Surrogate-model predictions

At the ML-estimated r2SCAN+rVV10 level, Zr$_{3}$O (10-11) (R-3c) on a ScPt$_{3}$ (100) (Pm-3m) substrate shows an interfacial work of separation of 4.75 J/m^2. According to ML-estimated r2SCAN+rVV10, P-3m1 Sb2Te(0001) on P63/mmc SrIn2P2(0001) (remark: this method failed a lab check: work of separation) has an interfacial work of separation of 1.21 J/m^2. According to ML-estimated r2SCAN+rVV10, Li$_{3}$P (10-10) (P6$_{3}$/mmc) on a Li$_{2}$Se (111) (Fm-3m) substrate has an interfacial work of separation of 0.74 J/m^2. According to ML-estimated r2SCAN+rVV10, the Al$_{3}$Sc (111)–ZnWO$_{4}$ (010) interface (remark: this method failed a lab check: a work of adhesion's change between two substrates) has an interfacial work of separation of 1.28 J/m^2. According to ML-estimated r2SCAN+rVV10, Ni$_{2}$B (110) (I4/mcm) on a Ti$_{2}$InN (0001) (P6$_{3}$/mmc) substrate has an interfacial work of separation of 5.06 J/m^2. According to ML-estimated r2SCAN+rVV10, Ni(111) on Ni2Si(210) (Co2Si structure) (remark: this method has passed no lab check, and failed one on pairs that react) has an interfacial work of separation of 4.54 J/m^2. At the ML-estimated r2SCAN+rVV10 level, TiIr$_{3}$ (110) (Pm-3m) on an AlGaN$_{2}$ (100) (Pmc2$_{1}$) [wurtzite (11-20)] substrate (remark: this method failed a lab check: work of separation) shows an interfacial work of separation of 2.57 J/m^2. At the ML-estimated r2SCAN+rVV10 level, Nb$_{5}$Se$_{4}$ (100) (I4/m) on a Mo$_{3}$B$_{2}$ (110) (P4/mbm) substrate shows an interfacial work of separation of 1.8 J/m^2. According to ML-estimated r2SCAN+rVV10, Fm-3m Th(100) on I4/mcm CuAl2(211) has an interfacial work of separation of 2.65 J/m^2. At the ML-estimated r2SCAN+rVV10 level, LaTe (100) (Fm-3m) on a LiAlSi (110) (F-43m) substrate (remark: this method failed a lab check: work of separation) shows an interfacial work of separation of 0.85 J/m^2. According to ML-estimated r2SCAN+rVV10, Na (111) (Im-3m) on a HfSiS (001) (P4/nmm) substrate has an interfacial work of separation of 0.61 J/m^2. According to ML-estimated r2SCAN+rVV10, Co (100) (Fm-3m) on a SrSn (010) (Cmcm) substrate has an interfacial work of separation of 1.66 J/m^2. According to ML-estimated r2SCAN+rVV10, Im-3m W(111) on Fm-3m K2O(111) (remark: this method failed a lab check: work of separation) has an interfacial work of separation of 2.23 J/m^2. According to ML-estimated r2SCAN+rVV10, Li$_{3}$TaO$_{4}$ (001) (C2/c) on a Ba$_{2}$In$_{2}$O$_{5}$ (100) (Ima2) substrate has an interfacial work of separation of 1.73 J/m^2. According to ML-estimated r2SCAN+rVV10, Ti$_{3}$SiC$_{2}$ (0001) (P6$_{3}$/mmc) on a TaRu (101) (P4/mmm) substrate has an interfacial work of separation of 4.43 J/m^2. At the ML-estimated r2SCAN+rVV10 level, Cu$_{3}$Al (001) (Pmmn) on a LiF (100) (Fm-3m) substrate (remark: this method failed a lab check: work of separation) shows an interfacial work of separation of 0.42 J/m^2. According to ML-estimated r2SCAN+rVV10, 4H SiC (0001)A on a MgCl$_{2}$ (0001) (P-3m1) substrate has an interfacial work of separation of 0.23 J/m^2. At the ML-estimated r2SCAN+rVV10 level, NbO (110) (Pm-3m) on a BN (110) (F-43m) substrate (remark: this method failed a lab check: work of separation) shows an interfacial work of separation of 1.1 J/m^2. At the ML-estimated r2SCAN+rVV10 level, Rb$_{2}$HgO$_{2}$ (001) (I4/mmm) on a MoSe$_{2}$ (0001) (P6$_{3}$/mmc) substrate shows an interfacial work of separation of 0.26 J/m^2. At the ML-estimated r2SCAN+rVV10 level, Mo$_{3}$Si (100) (Pm-3n) on an AlB$_{2}$ (0001) (P6/mmm) substrate shows an interfacial work of separation of 3.78 J/m^2. According to ML-estimated r2SCAN+rVV10, LaRu$_{2}$ (100) (Fd-3m) on a Po (100) (Pm-3m) substrate has an interfacial work of separation of 2.21 J/m^2. According to ML-estimated r2SCAN+rVV10, P6/mmm YGa2(10-11) on P63/mmc Os(0001) has an interfacial work of separation of 3.52 J/m^2. According to ML-estimated r2SCAN+rVV10, Ga$_{4}$GeO$_{8}$ (001) (C2/m) on a TiPtGe (110) (F-43m) substrate has an interfacial work of separation of 2.36 J/m^2. At the ML-estimated r2SCAN+rVV10 level, Co (100) (Fm-3m) on a Pa (101) (I4/mmm) substrate shows an interfacial work of separation of 5.45 J/m^2. At the ML-estimated r2SCAN+rVV10 level, the Co (0001)–ZnAl$_{2}$O$_{4}$ (001) interface (remark: this method failed a lab check: a work of adhesion's change between two substrates) shows an interfacial work of separation of 1.25 J/m^2. At the ML-estimated r2SCAN+rVV10 level, Be (0001) (P6$_{3}$/mmc) on a Ti$_{2}$C (100) (Fd-3m) substrate shows an interfacial work of separation of 3.08 J/m^2. According to ML-estimated r2SCAN+rVV10, Co$_{2}$MnAl (100) (Fm-3m) on a Ru (10-10) (P6$_{3}$/mmc) substrate has an interfacial work of separation of 5.22 J/m^2. According to ML-estimated r2SCAN+rVV10, BaMoO$_{4}$ (101) (I4$_{1}$/a) on a Zn$_{2}$V$_{2}$O$_{7}$ (110) (C2/m) substrate has an interfacial work of separation of 0.63 J/m^2. According to ML-estimated r2SCAN+rVV10, Ag (111) (Fm-3m) on an AlB$_{2}$ (0001) (P6/mmm) substrate has an interfacial work of separation of 2.55 J/m^2. According to ML-estimated r2SCAN+rVV10, CoSn (0001) (P6/mmm) on a Cu$_{3}$Au (111) (Pm-3m) substrate has an interfacial work of separation of 3.39 J/m^2. At the ML-estimated r2SCAN+rVV10 level, LaNi$_{2}$ (111) (Fd-3m) on a PtCoO$_{2}$ (0001) (R-3m) substrate shows an interfacial work of separation of 4.72 J/m^2. At the ML-estimated r2SCAN+rVV10 level, CaF$_{2}$ (110) (Fm-3m) on an ErAuSn (110) (F-43m) substrate shows an interfacial work of separation of 0.99 J/m^2.